Rough figures, taken from calculations and perturbed at random.

Within the approximate HSE06 approximation, the binding energy (neutral pair from neutral constituents, positive if bound) for the Ga-Si pair (Ga_Ge–Si_Ge) in rutile GeO₂ (P4₂/mnm) takes the value about -0.1 eV.
With approximate HSE06, the binding energy (neutral pair from neutral constituents, positive if bound) for the Hf-Zr pair (Hf_Al–Zr_Al) in corundum (Al₂O₃) is about 1.5 eV.
For the C-Y pair (C_Al–Y_Al) in sapphire (Al₂O₃), approximate HSE06 gives the binding energy (neutral pair from neutral constituents, positive if bound) as about 0.23 eV.
Evaluating the binding energy (neutral pair from neutral constituents, positive if bound) for the B-Cl pair (B_C–Cl_C) in 4H-SiC (P6₃mc) with approximate HSE06 gives 2.88 eV.
The entry for interstitial N next to interstitial N in diamond cubic Si (Fd-3m) records the approximate HSE06 binding energy (neutral pair from neutral constituents, positive if bound) as about 4.30 eV.
The approximate HSE06 result for the binding energy (neutral pair from neutral constituents, positive if bound) of In on Ga's site next to a vacancy of N in wurtzite GaN (P63mc) is about 0.7 eV.
For the Al-vacancy pair (Al_Hf–Va_O) in ordered Hf₀.₅Zr₀.₅O₂ (Pc, ordered alloy), the approximate HSE06 binding energy (neutral pair from neutral constituents, positive if bound) is 3.30 eV.
The approximate HSE06 result for the binding energy (neutral pair from neutral constituents, positive if bound) of the In-Te pair (In_Ga–Te_As) in ZB GaAs is about -0.5 eV.
In this work, the binding energy (neutral pair from neutral constituents, positive if bound) for the N-N pair (N_Se–N_Se) in 2H-WSe₂ (P6₃/mmc) at the approximate HSE06 level is 0.02 eV.
Estimated binding energy (neutral pair from neutral constituents, positive if bound) for the Mg-H pair (Mg_Ga–Hᵢ) in monoclinic Ga₂O₃ (approximate HSE06): 4.44 eV.
Checked the approximate HSE06 binding energy (neutral pair from neutral constituents, positive if bound) for the Ag-F pair (Ag_Zn–F_O) in B4 ZnO and got 2.2 eV.
Evaluating the binding energy (neutral pair from neutral constituents, positive if bound) for F on O's site next to Ga on Mg's site in MgO (Fm-3m) with approximate HSE06 gives 2.3 eV.
Note that the approximate HSE06 binding energy (neutral pair from neutral constituents, positive if bound) for the Al-N pair (Al_Si–N_O) in hafnon (HfSiO₄) is 1.18 eV.
The value we adopt for the approximate HSE06 binding energy (neutral pair from neutral constituents, positive if bound) of the La-W pair (La_Hf–W_Hf) in ordered Hf₀.₅Zr₀.₅O₂ (Pc, ordered alloy) is about 3.22 eV.
